Provenance: each value below was estimated by a machine-learned model emulating the named method, and none was calculated or measured. Some random noise has been added.

The entry for germanium containing Al at an interstitial site attached to the CV cluster (remark: all defects neutral) records the ML-estimated HSE06 stepwise interstitial binding energy as 6.11 eV.
Checked the ML-estimated HSE06 defect binding energy (pair and separate parts all uncharged, positive means bound) for the Li interstitial and an extra Ta atom between lattice sites on neighbouring sites in SiGe and got about 1.1 eV.
In this work, the pairing energy (isolated neutral defects minus neutral pair, positive if bound) for Ba on the Ge sublattice and an interstitial Hf atom on neighbouring sites in Ge at the ML-estimated HSE06 level is about 2.26 eV.
ML-estimated HSE06 association energy (energy released on pairing, with all species neutral) for the nearest-neighbour configuration of a single Sc interstitial and the Be-on-Si substitution in SiGe, ordered as zinc blende (the real alloy is random): 2.5 eV.
Applied to Cu at an interstitial site attached to a complex of one vacancy and four Mg on adjoining lattice sites in silicon (remark: all defects neutral), ML-estimated HSE06 gives the interstitial-to-cluster binding energy as 2.38 eV.
Applied to substitutional Co on the Si site and Mg at a site normally held by Ge side by side in SiGe (F-43m), ML-estimated HSE06 gives the defect-pair binding energy (all species neutral, positive for attraction) as 1.0 eV.
For one Ag atom in an interstitial position adjacent to an interstitial O atom in Si (Fd-3m), we find the ML-estimated HSE06 neutral-pair binding energy (positive when the pair is more stable than its separate neutral parts) to be 0.34 eV.
